Estimates for ideal, clean interfaces

a film of gallium nitride (10-10) (P6₃mc) on Mg₃P₂O₈(011) (P2₁/c) was studied in estimated r2SCAN+rVV10, where its work of separation equals 0.95 J/m².
Within estimated r2SCAN+rVV10, a film of Cu₃Sn(100) (Pmmn) on zinc oxide (10-10) (P6₃mc) (remark: this method failed a lab check: work of separation) is found to have a work of separation of 1.29 J/m².
Within estimated r2SCAN+rVV10, a film of trinickel phosphide (110) (I-4) on calcium(111) (Fm-3m) is found to have a work of separation of 2.43 J/m².
a film of HgIn(11-20) (R-3m) on Na₃OCl(110) (Pm-3m) was studied in estimated r2SCAN+rVV10 (remark: this method failed a lab check: work of separation), where its work of separation equals 0.86 J/m².
a film of molybdenum diboride (01-12) (R-3m) on CaGa₂As₂(10-14) (R-3m) was studied in estimated r2SCAN+rVV10 (remark: this method failed a lab check: work of separation), where its work of separation equals 1.82 J/m².
a film of HoHg(111) (Pm-3m) on silver(111) (Fm-3m) was studied in estimated r2SCAN+rVV10, where its work of separation equals 2.04 J/m².
a film of cobalt monogermanide (001) (C2/m) on vanadium dihydride (111) (Fm-3m) was studied in estimated r2SCAN+rVV10, where its work of separation equals 2.76 J/m².
Within estimated r2SCAN+rVV10, a film of dimolybdenum carbide (111) (Pbcn) on zinc thioaluminate (100) (Fd-3m) (remark: this method failed a lab check: work of separation) is found to have a work of separation of 2.18 J/m².
Pm-3m ScPt(110) on F-43m ZnSe(110) was studied in estimated r2SCAN+rVV10 (remark: this method failed a lab check: work of separation), where its work of separation equals 1.4 J/m².
Within estimated r2SCAN+rVV10, Cmcm BaPd(010) on Pnma BaCO3(100) (remark: this method failed a lab check: work of separation) is found to have a work of separation of 0.55 J/m².
Within estimated r2SCAN+rVV10, Pm-3m FeRh(110) on Fmmm Cs2P3(111) (remark: this method failed a lab check: work of separation) is found to have a work of separation of 1.13 J/m².
Within estimated r2SCAN+rVV10, Fm-3m YP(100) on I4/mcm Hf2Si(001) is found to have a work of separation of 2.61 J/m².